We used a machine-learned model to estimate what the named method would give for every value below; these are not calculations or measurements. Some random noise has been added.

The surrogate HSE06 number for the association energy (neutral defects, isolated defects minus complex) of the Na<sub>Al</sub>–Ti<sub>i</sub> center in zinc-blende AlAs (F-43m, #216) is about 3.0 eV.
For the first-neighbour pair formed by a single vanadium adatom and an adsorbed scandium atom in MoTe2 monolayer, we find the surrogate HSE06 neutral binding energy (referenced to the two isolated neutral defects, positive if pairing is favoured) to be about 2.2 eV.
Within the surrogate HSE06 approximation, the pair binding energy (positive means attraction) for neutral defects for the (Cr<sub>i</sub> + F<sub>O</sub>) complex in cubic diindium trioxide takes the value -0.6 eV.
Note that the surrogate HSE06 binding energy (positive = bound) for neutral pair from neutral constituents for Zn<sub>Cu</sub>-F<sub>O</sub> in cuprite (Cu<sub>2</sub>O) is 2.2 eV.
Q: What is the surrogate HSE06 binding energy (positive if they attract) (between neutral defects) for bismuth incorporated on the gallium sublattice adjacent to a chromium interstitial in CuAu-I ordered In₀.₅Ga₀.₅As (ordered alloy phase)? A: 0.8 eV.
The association energy for neutral defects (> 0 is attractive) obtained with surrogate HSE06 for the aluminum-vacancy pair (Al_i–V_S) in 2H-WS2 (P63/mmc) is about 1.94 eV.
For a vacancy of O next to Cu on Sc's site in cubic Sc2O3 (Ia-3), the binding energy (positive if they attract) (between neutral defects) expected from surrogate HSE06 is 5.72 eV.
Method: surrogate HSE06; property: complex binding energy for neutral pair from neutral constituents (isolated defects minus complex); structure: the V_F–W_i complex in cubic CaF2 (Fm-3m); value: 0.4 eV.
Note that the surrogate HSE06 pair binding energy (positive = bound) for neutral defects for the C_N–Cr_i complex in wurtzite aluminium nitride is about 5.36 eV.
We report the surrogate HSE06 pairing energy for neutral pair from neutral constituents (positive = bound) for Be on Al's site next to Mo on Al's site in α-Al2O3 (R-3c) as 2.4 eV.
[surrogate HSE06] The binding energy of the complex (neutral pair from neutral constituents, positive if bound) for the F-Hf pair (F_i–Hf_Mo) in 2H-MoS2 is 0.4 eV.
The entry for a complex of vanadium incorporated on the gallium sublattice and a vanadium interstitial in gallium antimonide records the surrogate HSE06 binding energy Eb for neutral defects (positive = bound) as 1.9 eV.
The pair binding energy for neutral pair from neutral constituents (positive means attraction) for a hafnium vacancy defect paired with interstitial boron in HfZrO₄ (Pc, #7, an ordered alloy), according to surrogate HSE06, is 9.2 eV.
Based on surrogate HSE06, the Eb (positive means attraction) for neutral pair from neutral constituents for the (N_O–Pd_i) defect complex in C-type scandium sesquioxide is estimated at 3.7 eV.
With the surrogate HSE06 functional, the binding energy of the complex (neutral defects, isolated defects minus complex) for a pair made of Ge replacing Zn and B replacing Zn in B4 zinc oxide works out to 0.7 eV.
Using surrogate HSE06, we find that the Eb for neutral pair from neutral constituents (positive if bound) for fluorine replacing oxygen neighboring sulfur at an interstitial site (F_O–S_i) in bixbyite In2O3 is 1.7 eV.
